# Machine-learning estimates for real and hypothetical materials

Within ML-HSE06 with spin–orbit coupling, In0.9375Al0.0625As0.625P0.375/GaP on InP(001) (remark: this method failed a lab check) is found to have a hole barrier from the first layer into the second of -0.04 eV.
Within ML-HSE06 with spin–orbit coupling, the In0.8125Al0.125Ga0.0625As–AlAsSb (Sb content 75%) heterointerface, (001) orientation, at the in-plane lattice constant of InP (remark: this method failed a lab check) is found to have a hole barrier from the first layer into the second of -0.24 eV.
the ZnCdSe (Zn content 50%)–In0.75Al0.25As0.25P0.75 heterointerface, (001) orientation, at the in-plane lattice constant of InP was studied in ML-HSE06 with spin–orbit coupling (remark: this method failed a lab check), where its hole barrier from the first layer into the second equals -0.42 eV.
Within ML-HSE06 with spin–orbit coupling, the AlGaP (Al content 37.5%)–ZnSe heterointerface, (001) orientation, at the in-plane lattice constant of GaAs (remark: this method failed a lab check) is found to have a hole barrier from the first layer into the second of 0.40 eV.